Estimates, from a fitted model

# ML-estimated melting point [K]; ML-estimated highest phonon frequency [wavenumbers]; ML-estimated Debye temperature θ_D [kelvin]
Al3Bi5O12 | 1370 835 330
Lu2Pb | 1871 145 180
Rb3SmBr6 | 1002 176 130
GdAl2Ga2As5 | 1421 365 300
EuSb2O4 | 1170 680 230
CaSc2 | 1268 209 300
Au11Ni2 | 1164 176 180
Cs3SmCl6 (Fm-3m, #225) | 1119 251 140